Machine-learning estimates, not calculations

{"compound": "wurtzite GaN", "space_group": "P6₃mc, no. 186", "system": "migration of the Cd_Ga–V_Ga pair, 3- charge state", "method": "ML-r2SCAN meta-GGA", "migration barrier [eV]": 2.16}
{"compound": "Sc2O3", "space_group": "Ia-3", "system": "Pd migration by the interstitial mechanism, bixbyite, charge 0", "method": "ML-estimated HSE06 hybrid DFT", "migration barrier [eV]": 0.97}
{"compound": "bixbyite O₃Y₂", "space_group": "Ia3̄, no. 206", "system": "migration of the Co interstitial, 1- charge state", "method": "ML-HSE06 hybrid DFT", "migration barrier [eV]": 1.22}
{"compound": "rhombohedral AlLaO₃", "space_group": "R3̄c, no. 167", "system": "migration of the Ag interstitial, neutral charge state", "method": "ML-r2SCAN meta-GGA", "migration barrier [eV]": 1.23}